Values estimated by a neural network for real and hypothetical materials:

N_{Se} in TeSe [P1, no. 1] (in the growth regime where the defect forms most readily) was studied in ML-r2SCAN+rVV10 with HSE06 band edges (remark: further charges may be stable), where its formation energy with Fermi level in mid gap equals 3.40 eV.

Within ML-r2SCAN+rVV10 with HSE06 band edges, H_{i} in InP [F-43m, no. 216] (in the growth regime where the defect forms most readily) (remark: further charges may be stable) is found to have a formation energy with Fermi level in mid gap of 1.60 eV.

Within ML-r2SCAN with HSE06 band edges, Mg_{Y} in Al4Y2Sr6O15 [C2, no. 5] (in the growth regime where the defect forms most readily) (remark: further charges may be stable) is found to have a formation energy with Fermi level in mid gap of -0.23 eV.

Within ML-r2SCAN+rVV10 with HSE06 band edges, Ni_{Al} in ordered AgGa0.5Al0.5Te2 [I-4, no. 82] (in the growth regime where the defect forms most readily) (remark: further charges may be stable) is found to have a formation energy with Fermi level in mid gap of 0.62 eV.

Si_{Te} in ScSb3Te6 [R-3m, no. 166] was studied in an ML model of the study of a defect (r2SCAN+rVV10, against HSE06's band edges) (remark: further charges may be stable), where its defect's formation energy in mid-gap, under the growth that favours it equals 1.76 eV.

Within ML-r2SCAN with HSE06 band edges, C on Se's site in Ag2ZnGeSe4 [I-4] (in the growth that favours it most) (remark: further charges may be stable) is found to have a formation energy with Fermi level in mid gap of 4.04 eV.

Within ML-r2SCAN with HSE06 band edges, Mg on Tb's site in TbAsO4 [I41/amd] (in the growth that favours it most) (remark: further charges may be stable) is found to have a formation energy with Fermi level in mid gap of 0.84 eV.

Within ML-r2SCAN with HSE06 band edges, Sm on Dy's site in DyBi2O4I [P4/mmm] (in the growth that favours it most) (remark: further charges may be stable) is found to have a formation energy with Fermi level in mid gap of -0.04 eV.

Within ML-r2SCAN with HSE06 band edges, Hf on Zn's site in Hg2ZnS3 [Cmc21] (in the growth that favours it most) (remark: further charges may be stable) is found to have a formation energy with Fermi level in mid gap of 0.36 eV.

Within ML-r2SCAN+rVV10 with HSE06 band edges, Mg_{Nb} in NbK3Se4 [Pnma, no. 62] (in the growth regime where the defect forms most readily) (remark: further charges may be stable) is found to have a formation energy with Fermi level in mid gap of 1.21 eV.

Within ML-r2SCAN with HSE06 band edges, V_{Ni} in Hf3NiS6 [Pnma, no. 62] (in the growth regime where the defect forms most readily) (remark: further charges may be stable) is found to have a formation energy with Fermi level in mid gap of 0.29 eV.

V_{Pt} in Bi2PtFeTi2 [I-42d, no. 122] (in the growth regime where the defect forms most readily) was studied in ML-r2SCAN with HSE06 band edges (remark: further charges may be stable), where its formation energy with Fermi level in mid gap equals 0.92 eV.